Properties predicted by machine learning for possibly hypothetical materials (not calculations).

We ran ML-RPBE on tetragonal Sn9In8PtMg9(100) [I-4m2] and found that its adsorption energy of H by RPBE is 0.03 eV.

When tetragonal Pd3Tc2(111) [I4/mmm] is calculated with ML-DFT (r2SCAN), the adsorption energy of O by r2SCAN is -0.89 eV.

When trigonal Ho2Na10Sb3Te9(10-11) [P-31m] is calculated with ML-RPBE, the adsorption energy of Cl by RPBE is -1.23 eV.

When rhombohedral Cu3In2Al12Sr14(2-1-13) [R3] is calculated with an ML model of the study of adsorption in HSE06+D4 (starting from r²SCAN's structures), the adsorption energy of O by HSE06+D4 is -2.54 eV.

We ran ML-RPBE on tetragonal Y8Si(301) [I4/mmm] and found that its adsorption energy of N by RPBE is -2.87 eV.

We ran ML-RPBE on the (100) facet of tetragonal MoO3 (molybdenum trioxide) [P4bm] and found that its adsorption energy of H by RPBE is -0.75 eV.

We ran ML-RPBE on monoclinic GaZnAu3(120) [P21/m] and found that its adsorption energy of S by RPBE is -0.36 eV.

When the (010) surface of CaLaBiSiO6 [Pc] is calculated with an ML model of the study of adsorption in HSE06+D4 (starting from r²SCAN's structures), the adsorption energy of H by HSE06+D4 is 0.12 eV.

When tetragonal ordered Sn0.25Ge0.5Si0.25(111) [P-4m2] is calculated with an ML model of the study of adsorption in HSE06+D4 (starting from r²SCAN's structures), the adsorption energy of O by HSE06+D4 is -0.53 eV.

We ran ML-BEEF-vdW, on RPBE's structures on the (101) surface of Hf6CoCu [I4/mmm] and found that its adsorption energy of O by BEEF-vdW is -3.20 eV.

When orthorhombic Ga3NiTi2(110) [Pmm2] is calculated with ML-DFT (r2SCAN), the adsorption energy of O by r2SCAN is -1.89 eV.

When monoclinic CdAu2Rh2Ni3Sb4(100) [Pm] is calculated with ML-DFT (r2SCAN), the adsorption energy of OOH by r2SCAN is 3.74 eV.

When monoclinic Zn2Ti(001) [C2/m] is calculated with ML-RPBE, the adsorption energy of CO by RPBE is -0.59 eV.

We ran ML-DFT (r2SCAN) on tetragonal Al4PtEr2Ge2(001) [I4/mmm] and found that its adsorption energy of Cl by r2SCAN is -2.58 eV.

When the (110) surface of Li2MgGeS4 [I-4] is calculated with ML-RPBE, the adsorption energy of CH3 by RPBE is 1.16 eV.

When rhombohedral GaSc7O12(21-34) [R-3] is calculated with ML-DFT (r2SCAN), the adsorption energy of NH3 by r2SCAN is -1.36 eV.

We ran ML-DFT (r2SCAN) on monoclinic MgBaSiS4(10-2) [P21/m] and found that its adsorption energy of H2O by r2SCAN is -0.78 eV.

We ran ML-RPBE on tetragonal Y3Co(110) [I-4] and found that its adsorption energy of H by RPBE is -0.89 eV.

When tetragonal Pt8Co(301) [I4/mmm] is calculated with ML-DFT (r2SCAN), the adsorption energy of H by r2SCAN is -0.56 eV.

When orthorhombic Rh4TiAs3S(101) [Pnma] is calculated with ML-RPBE, the adsorption energy of CO by RPBE is -1.39 eV.

When hexagonal SbCuSi(11-23) [P-6m2] is calculated with ML-RPBE, the adsorption energy of N by RPBE is 0.25 eV.

We ran ML-RPBE on tetragonal Ba2SrO5(301) [I4/mmm] and found that its adsorption energy of O by RPBE is 1.66 eV.

When tetragonal PtW2(001) [P4/nmm] is calculated with ML-RPBE, the adsorption energy of C by RPBE is 2.24 eV.

We ran ML-RPBE on the (112) surface of InGaSe2 [P-4m2] and found that its adsorption energy of O by RPBE is 1.04 eV.